ML-DD-RSH-CAM predicts that Nb on Ti's site in Mg6TiO8 [Fm-3m] (remark: further charges may be stable) has an ε(1+/0) − E$_v$ of 5.25 eV.
ML-r²SCAN+rVV10 gives a-Ta$_{0.53}$Si$_{0.3}$Sr$_{0.17}$O$_x$ (remark: a learned potential made the glass) a Young's modulus of 74 GPa.
ML-evGW0 gives Ba9Sr3Te10Se2 [P-3m1] a predicted band gap E$_g$ of 3.14 eV.
ML-r²SCAN+rVV10 with HSE06 band edges predicts that a Mg$_2$Sn(111) (Fm$\bar{3}$m)/CaGeN$_2$(001) (I$\bar{4}$2d) junction has a VBO (Mg$_2$Sn relative to CaGeN$_2$) of 1.92 eV.
ML-r²SCAN predicts that a neutral missing iron atom in Fe$_2$CrZn [I4/mmm, No. 139] (in the iron-rich limit) has an E$_f$ of 1.28 eV.
ML-r²SCAN+rVV10 with HSE06 band edges predicts that Fe(110) on YTaO4(−111) (M′-fergusonite structure) has a φ$_{Bn}$ of 1.67 eV.
ML-r²SCAN+D3 predicts that amorphous Ge19Sb9Ga12Te60 (remark: a learned potential made the glass) has a ΔE$_f$ of -0.05 eV atom⁻¹.
ML-r²SCAN+rVV10 with HSE06 band edges gives the CuPd(110)–Li$_2$SiO$_3$(100) (lithium metasilicate type) interface a φ$_{Bn}$ of 3.69 eV.